| formula | space group | system | functional | remark | result |
|---|---|---|---|---|---|
| MoTe2 monolayer with an a-Si0.9Hf0.1O2 overlayer | - | - | ML-r2SCAN with hybrid band edges | a learned potential made the glass; this method failed a lab check | barrier height for electrons going from the semiconductor to the insulator 2.42 eV |
| W3Ru3Cd | Pbcm | - | ML-r²SCAN | - | B0 252 GPa |
| La2Au4Ga3Fe | P-4m2 | - | ML-HSE06 | - | estimated VBM–CBM gap 0.00 eV |
| LaCd7SiRu7O28 | R3 | (2-1-16) surface | ML-r²SCAN | - | ionization potential (IP) 5.71 eV |
| YZn3In3Bi | Pm | - | ML-r²SCAN | - | B0 56 GPa |
| Zn16Al8Ge8AsP31 | P1 | (1-10) surface | ML-r²SCAN | - | specific surface energy 0.91 J m-2 |
| I-42m Cu2HgGeS4(001) on Fd-3m LiZn(100) | - | - | ML-r2SCAN+rVV10 | this method failed a lab check | work of interfacial separation 1.60 J m-2 |
| NbB on Ge(110) | - | - | ML-r2SCAN with HSE06 band edges | this method failed a lab check | n-type SBH 0.51 eV |